Crystal; Space group; Theory; Ionization potential [eV]
(010) ScInTe3 surface; Cmc21, No. 36; ML-r²SCAN+rVV10; 5.45